Machine-learning estimates, not calculations

{"compound": "monoclinic ZrO2", "system": "nearest-neighbor pair of a Na interstitial and Mg substituting for Zr", "method": "surrogate HSE06", "charge-neutral pair binding energy [eV]": 4.19}
{"compound": "4H-SiC", "system": "Hf on Si's site next to interstitial O", "method": "ML-predicted HSE06", "remark": "shallow levels aren't counted", "+1/0 level, VBM-referenced [eV]": 0.36}
{"compound": "monoclinic HfO2", "system": "Be at a Hf site next to Se on the O site", "method": "surrogate HSE06", "binding energy with the Fermi level at mid-gap [eV]": 1.63}
{"compound": "HfZrO4", "space_group": "Pc", "system": "single Sb atom replacing Zr with one Co atom in an interstitial position as its nearest neighbour, an ordered alloy", "method": "ML-HSE06", "remark": "shallow levels aren't counted", "CBM-referenced depth of ε(0/-1) [eV]": 1.28}
{"compound": "θ-Al2O3", "system": "Fe substituting Al and migrating via a Al vacancy, q = -4", "method": "ML-estimated r2SCAN", "migration barrier [eV]": 2.41}
{"compound": "wurtzite GaN", "space_group": "P63mc", "system": "Mo at a Ga site next to a Li interstitial", "method": "estimated HSE06", "binding energy associated with Mo_Ga(0) + Li_i(+1) + e⁻ → Mo_Ga–Li_i(0) [eV]": 0.41}